Values estimated by a neural network for materials that may not exist.

When SrO(110) (rock salt structure) with a Bi(0001) overlayer is calculated with ML-r2SCAN+rVV10 with HSE06 band edges, the n-type Schottky barrier is 1.74 eV.

When GeO<sub>2</sub>(0001) (quartz structure) with a Nb(110) overlayer is calculated with ML-r2SCAN+rVV10 with HSE06 band edges, the n-type Schottky barrier is 0.78 eV.

When Pt3Sn(111) on HfO2(−111) (baddeleyite structure) is calculated with ML-r2SCAN+rVV10 with HSE06 band edges, the n-type Schottky barrier is 2.50 eV.

When Os(0001) on BaO-ended BaZrO3(001) (cubic perovskite structure) is calculated with ML-r2SCAN+rVV10 with HSE06 band edges, the n-type Schottky barrier is 2.42 eV.

We ran ML-r2SCAN+rVV10 with HSE06 band edges on YPO<sub>4</sub>(100) (zircon structure) with an Ag(111) overlayer and found that its n-type Schottky barrier is 3.57 eV.

We ran ML-r2SCAN+rVV10 with HSE06 band edges on Sr-terminated SrHfO<sub>3</sub>(101) (orthorhombic perovskite structure) with a Cu<sub>3</sub>Au(111) overlayer and found that its n-type Schottky barrier is 2.76 eV.

When Al-terminated LiAlO<sub>2</sub>(101) (γ-LiAlO2 structure) with an In(101) overlayer is calculated with ML-r2SCAN+rVV10 with HSE06 band edges, the n-type Schottky barrier is 2.76 eV.

When Ga(010) on CaF2(110) (fluorite structure) is calculated with ML-r2SCAN+rVV10 with HSE06 band edges, the n-type Schottky barrier is 4.18 eV.

When LiYF<sub>4</sub>(112) (scheelite structure) with a Ru(0001) overlayer is calculated with ML-r2SCAN+rVV10 with HSE06 band edges, the n-type Schottky barrier is 4.23 eV.

When SiO<sub>2</sub>(001) (α-cristobalite structure) with a V(110) overlayer is calculated with ML-r2SCAN+rVV10 with HSE06 band edges, the n-type Schottky barrier is 2.88 eV.

When SnO<sub>2</sub>(101) (rutile structure) with an Al(111) overlayer is calculated with ML-r2SCAN+rVV10 with HSE06 band edges, the n-type Schottky barrier is -0.38 eV.

When Al<sub>2</sub>O<sub>3</sub>(11−20) (corundum structure) with a RuAl(110) overlayer is calculated with ML-r2SCAN+rVV10 with HSE06 band edges, the n-type Schottky barrier is 3.40 eV.

When Sr-terminated SrSnO<sub>3</sub>(010) (orthorhombic perovskite structure) with a Sn(100) overlayer is calculated with ML-r2SCAN+rVV10 with HSE06 band edges, the n-type Schottky barrier is 0.21 eV.

When TiN(001) on Bi2O3(010) (bismite structure) is calculated with ML-r2SCAN+rVV10 with HSE06 band edges, the n-type Schottky barrier is 0.55 eV.

We ran ML-r2SCAN+rVV10 with HSE06 band edges on NaTaO<sub>3</sub>(120) (orthorhombic perovskite structure) with a V(110) overlayer and found that its n-type Schottky barrier is -0.04 eV.

When LaPO<sub>4</sub>(001) (monazite structure) with a Cu(001) overlayer is calculated with ML-r2SCAN+rVV10 with HSE06 band edges, the n-type Schottky barrier is 3.05 eV.

We ran ML-r2SCAN+rVV10 with HSE06 band edges on Pb(001) on SrF2(110) (fluorite structure) and found that its n-type Schottky barrier is 4.14 eV.

When LiNbO<sub>3</sub>(11−20) (lithium niobate structure) with a Na(110) overlayer is calculated with ML-r2SCAN+rVV10 with HSE06 band edges, the n-type Schottky barrier is 0.30 eV.

When WO<sub>3</sub>(010) (monoclinic tungsten trioxide structure) with a Pt(001) overlayer is calculated with ML-r2SCAN+rVV10 with HSE06 band edges, the n-type Schottky barrier is 0.14 eV.

When BaF<sub>2</sub>(110) (fluorite structure) with a Cd(0001) overlayer is calculated with ML-r2SCAN+rVV10 with HSE06 band edges, the n-type Schottky barrier is 3.46 eV.

We ran ML-r2SCAN+rVV10 with HSE06 band edges on SrMoO<sub>4</sub>(001) (scheelite structure) with an Ag(001) overlayer and found that its n-type Schottky barrier is 0.81 eV.

When HfGeO<sub>4</sub>(001) (scheelite structure) with a Pd(111) overlayer is calculated with ML-r2SCAN+rVV10 with HSE06 band edges, the n-type Schottky barrier is 2.34 eV.

When Pd(001) on YPO4(100) (zircon structure) is calculated with ML-r2SCAN+rVV10 with HSE06 band edges, the n-type Schottky barrier is 4.22 eV.

When Pd(001) on TiO2(100) (rutile structure) is calculated with ML-r2SCAN+rVV10 with HSE06 band edges, the n-type Schottky barrier is 0.47 eV.

We ran ML-r2SCAN+rVV10 with HSE06 band edges on Al-terminated LiAlO<sub>2</sub>(101) (γ-LiAlO2 structure) with a Li(110) overlayer and found that its n-type Schottky barrier is 1.81 eV.

When LiTaO<sub>3</sub>(11−20) (lithium niobate structure) with a CuPd(110) overlayer is calculated with ML-r2SCAN+rVV10 with HSE06 band edges, the n-type Schottky barrier is 1.70 eV.

We ran ML-r2SCAN+rVV10 with HSE06 band edges on Zn(0001) on Mg-ended KMgF3(001) (cubic perovskite structure) and found that its n-type Schottky barrier is 4.55 eV.

When In<sub>2</sub>O<sub>3</sub>(0001) (corundum structure) with a Ce(001) overlayer is calculated with ML-r2SCAN+rVV10 with HSE06 band edges, the n-type Schottky barrier is -0.74 eV.

When CaO(001) (rock salt structure) with a Bi(0001) overlayer is calculated with ML-r2SCAN+rVV10 with HSE06 band edges, the n-type Schottky barrier is 3.65 eV.

When Ag(111) on Nb2O5(110) (B-type pentoxide structure) is calculated with ML-r2SCAN+rVV10 with HSE06 band edges, the n-type Schottky barrier is 1.27 eV.

When TiO2-terminated SrTiO<sub>3</sub>(001) (cubic perovskite structure) with a Co(0001) overlayer is calculated with ML-r2SCAN+rVV10 with HSE06 band edges, the n-type Schottky barrier is 0.35 eV.

We ran ML-r2SCAN+rVV10 with HSE06 band edges on LaInO<sub>3</sub>(001) (orthorhombic perovskite structure) with a Mo(110) overlayer and found that its n-type Schottky barrier is 0.83 eV.